Machine-learning estimates, not calculations

ML-estimated r²SCAN+rVV10 gives the hexagonal Ti2InN(10-10)/stannite-type Cu2CdSnTe4(101) interface (remark: this method failed a lab check: work of separation) a work of interfacial separation of 1.28 J m⁻². ML-estimated r²SCAN+rVV10 predicts that R-3m Bi3Se4(0001) on P21/m ZrSe3(001) (remark: this method failed a lab check: work of separation) has a work of interfacial separation of 0.3 J m⁻². ML-estimated r²SCAN+rVV10 gives the orthorhombic TiGe2(010)/body-centered cubic Li(111) interface a work of interfacial separation of 1.89 J m⁻². ML-estimated r²SCAN+rVV10 predicts that the rock-salt NbN(100)/yellow TlI(001) interface (remark: this method failed a lab check: work of separation) has a work of interfacial separation of 0.71 J m⁻². ML-estimated r²SCAN+rVV10 gives the hexagonal BaAg5(11-21)/cubic K2Pt(110) interface (remark: this method failed a lab check: work of separation) a work of interfacial separation of 0.98 J m⁻². ML-estimated r²SCAN+rVV10 predicts that the tetragonal ZrAl3(001)/cubic Ca(111) interface has a work of interfacial separation of 1.84 J m⁻². ML-estimated r²SCAN+rVV10 gives the cubic CoSi(110)/monoclinic Cu2GeS3(010) interface (remark: this method failed a lab check: work of separation) a work of interfacial separation of 1.36 J m⁻². ML-estimated r²SCAN+rVV10 predicts that the rock-salt NbN(100)/cubic NaCl(110) interface (remark: this method failed a lab check: work of separation) has a work of interfacial separation of 0.44 J m⁻².